A fitted model's guesses for materials that may not exist (not calculations):

| Crystal | Space group | Functional | Elastic constant (C66) [GPa] |
|---|---|---|---|
| Sc5Ga2Pb | I4/mcm | ML-DFT (r2SCAN) | 43.0 |
| Zr4CSe5 | C2/m | ML-r²SCAN+U | 46.8 |
| MgVB14 | Imma | ML-DFT (r2SCAN) | 198.1 |
| CuHg2H8C2O7 | C2/c | ML-r²SCAN+U+rVV10 | 11.7 |
| Ho3InSe6 | Cmc2_1 | ML-DFT (r2SCAN) | 21.8 |
| Ca6Ni12Ge9P2Au | P-42m | ML-DFT (r2SCAN) | 31.0 |
| Ni3Cr2Mo3 | Immm | ML-DFT (r2SCAN) | 134.8 |
| TaNb12In3 | P1 | ML-DFT (r2SCAN) | 52.2 |
| Sr3GaSb | C2/m | ML-r²SCAN+rVV10 | 17.0 |
| Li3NbMo2Se4 | P-1 | ML-DFT (r2SCAN) | 38.5 |
| SrCoMg2 | Cmcm | ML-DFT (r2SCAN) | 21.1 |
| Sn6S5 | C2/m | ML-r²SCAN+rVV10 | 19.0 |